{"formula": "N₂ScW", "sg": "R3̄m", "case": "(101̄4) surface plane", "xc": "ML-BEEF-vdW, on RPBE's structures", "adsorption energy of OH by BEEF-vdW [eV]": -1.3}
{"formula": "Rh2NbPt", "sg": "I4/mmm", "case": "(112) surface", "xc": "ML-DFT-r2SCAN", "adsorption energy of N by r2SCAN [eV]": -0.8}